ML-r2SCAN with HSE06's shift predicts that non-crystalline (SiO<sub>2</sub>)<sub>0.506</sub>(B<sub>2</sub>O<sub>3</sub>)<sub>0.235</sub>(ZnO)<sub>0.259</sub> (remark: a learned potential made the glass; this method failed a lab check) has a predicted Tauc gap of 5.4 eV.
ML-r2SCAN+rVV10 predicts that the (001) surface of AgIn3As2Se2 (P-4m2) (from the bulk band edges) has an ionization potential of 5.3 eV.